Machine-learning estimates, not calculations

Q: What does estimated HSE give for As on N's site next to Sr on Ga's site in wurtzite GaN [P63mc] (remark: shallow levels aren't counted)?
A: The transition level below conduction band (+1/0) is 2.4 eV.

Q: What does ML-predicted HSE give for La on B's site next to P on N's site in h-BN [P63/mmc] (remark: shallow levels aren't counted)?
A: The transition level below conduction band (+1/0) is 3.53 eV.